Properties predicted by machine learning for known or invented materials (not calculations):

a-Mg$_{0.8}$Nb$_{0.2}$O$_{1.3}$ on a SiGe$_{3}$ substrate
functional: ML-r2SCAN with hybrid band edges
remark: a learned potential made the glass; this method failed a lab check
conduction-band offset ΔE$_{c}$ (barrier for electrons): 1.97 eV

a-Sc$_{0.6}$Ta$_{0.4}$O$_{1.9}$ on a ML MoS$_{2}$ substrate
functional: ML-r2SCAN with hybrid band edges
remark: a learned potential made the glass; this method failed a lab check
conduction-band offset ΔE$_{c}$ (barrier for electrons): 1.93 eV

a-Y$_{0.9}$Ti$_{0.1}$O$_{1.55}$ on a ML WSe$_{2}$ substrate
functional: ML-r2SCAN with hybrid band edges
remark: a learned potential made the glass; this method failed a lab check
conduction-band offset ΔE$_{c}$ (barrier for electrons): 2.66 eV

amorphous Hf0.8Al0.2O1.16N0.5 on monolayer WSe2
functional: ML-r2SCAN with hybrid band edges
remark: a learned potential made the glass; this method failed a lab check
conduction-band offset ΔE$_{c}$ (barrier for electrons): 1.24 eV

a-Ge$_{0.6}$Si$_{0.4}$O$_{2}$ on a ML MoS$_{2}$ substrate
functional: ML-r2SCAN with hybrid band edges
remark: a learned potential made the glass; this method failed a lab check
conduction-band offset ΔE$_{c}$ (barrier for electrons): 1.63 eV

a-Ti$_{2}$Y$_{2}$O$_{7}$ on a GaN substrate
functional: ML-r2SCAN with hybrid band edges
remark: a learned potential made the glass; this method failed a lab check
conduction-band offset ΔE$_{c}$ (barrier for electrons): 1.06 eV

amorphous Mg0.6Hf0.4O1.4 on GaN
functional: ML-r2SCAN with hybrid band edges
remark: a learned potential made the glass; this method failed a lab check
conduction-band offset ΔE$_{c}$ (barrier for electrons): 1.58 eV

a-BO$_{1.09}$N$_{0.27}$ on an InP substrate
functional: ML-r2SCAN with hybrid band edges
remark: a learned potential made the glass; this method failed a lab check
conduction-band offset ΔE$_{c}$ (barrier for electrons): 4.70 eV

a-Ba$_{2}$P$_{2}$O$_{7}$ on a Si substrate
functional: ML-r2SCAN with hybrid band edges
remark: a learned potential made the glass; this method failed a lab check
conduction-band offset ΔE$_{c}$ (barrier for electrons): 2.62 eV

a-Si$_{0.7}$Be$_{0.3}$O$_{1.7}$ on a GaN substrate
functional: ML-r2SCAN with hybrid band edges
remark: a learned potential made the glass; this method failed a lab check
conduction-band offset ΔE$_{c}$ (barrier for electrons): 4.10 eV

a-Nb$_{0.6}$Ta$_{0.4}$O$_{1.03}$N$_{0.44}$ on a GaN substrate
functional: ML-r2SCAN with hybrid band edges
remark: a learned potential made the glass; this method failed a lab check
conduction-band offset ΔE$_{c}$ (barrier for electrons): 0.19 eV

amorphous Sm2O3 on 3C-SiC
functional: ML-r2SCAN with hybrid band edges
remark: a learned potential made the glass; this method failed a lab check; 4f levels left out
conduction-band offset ΔE$_{c}$ (barrier for electrons): 2.46 eV

amorphous Y0.6La0.4O1.5 on AlGaAs2
functional: ML-r2SCAN with hybrid band edges
remark: a learned potential made the glass; this method failed a lab check
conduction-band offset ΔE$_{c}$ (barrier for electrons): 1.20 eV

amorphous Nd0.6Sc0.4O1.29N0.14 on InGaAs2
functional: ML-r2SCAN with hybrid band edges
remark: a learned potential made the glass; this method failed a lab check; 4f levels left out
conduction-band offset ΔE$_{c}$ (barrier for electrons): 2.45 eV

amorphous Tm2Ti2O7 on GaN
functional: ML-r2SCAN with hybrid band edges
remark: a learned potential made the glass; this method failed a lab check; 4f levels left out
conduction-band offset ΔE$_{c}$ (barrier for electrons): 1.01 eV

a-Sc$_{0.8}$Si$_{0.2}$O$_{1.6}$ on a 4H-SiC substrate
functional: ML-r2SCAN with hybrid band edges
remark: a learned potential made the glass; this method failed a lab check
conduction-band offset ΔE$_{c}$ (barrier for electrons): 1.13 eV

a-Ti$_{0.8}$Sc$_{0.2}$O$_{1.9}$ on a Ge substrate
functional: ML-r2SCAN with hybrid band edges
remark: a learned potential made the glass; this method failed a lab check
conduction-band offset ΔE$_{c}$ (barrier for electrons): 1.26 eV

amorphous Hf0.5Sc0.5O1.5N0.17 on monolayer MoSe2
functional: ML-r2SCAN with hybrid band edges
remark: a learned potential made the glass; this method failed a lab check
conduction-band offset ΔE$_{c}$ (barrier for electrons): 2.07 eV

a-Sc$_{0.6}$Sn$_{0.4}$O$_{1.24}$N$_{0.31}$ on a Ge$_{7}$Sn substrate
functional: ML-r2SCAN with hybrid band edges
remark: a learned potential made the glass; this method failed a lab check
conduction-band offset ΔE$_{c}$ (barrier for electrons): 1.46 eV

a-Si$_{0.8}$La$_{0.2}$O$_{1.9}$ on a GaN substrate
functional: ML-r2SCAN with hybrid band edges
remark: a learned potential made the glass; this method failed a lab check
conduction-band offset ΔE$_{c}$ (barrier for electrons): 3.59 eV

amorphous Al0.5Ti0.5O1.5N0.17 on monolayer MoTe2
functional: ML-r2SCAN with hybrid band edges
remark: a learned potential made the glass; this method failed a lab check
conduction-band offset ΔE$_{c}$ (barrier for electrons): 0.35 eV

a-Al$_{0.5}$Ti$_{0.5}$O$_{1.27}$N$_{0.32}$ on a Ge$_{7}$Sn substrate
functional: ML-r2SCAN with hybrid band edges
remark: a learned potential made the glass; this method failed a lab check
conduction-band offset ΔE$_{c}$ (barrier for electrons): 1.69 eV

a-Si$_{0.7}$Hf$_{0.3}$O$_{1.71}$N$_{0.19}$ on a 4H-SiC substrate
functional: ML-r2SCAN with hybrid band edges
remark: a learned potential made the glass; this method failed a lab check
conduction-band offset ΔE$_{c}$ (barrier for electrons): 2.08 eV

a-Zn$_{0.8}$Ti$_{0.2}$O$_{1.2}$ on a 4H-SiC substrate
functional: ML-r2SCAN with hybrid band edges
remark: a learned potential made the glass; this method failed a lab check
conduction-band offset ΔE$_{c}$ (barrier for electrons): -1.15 eV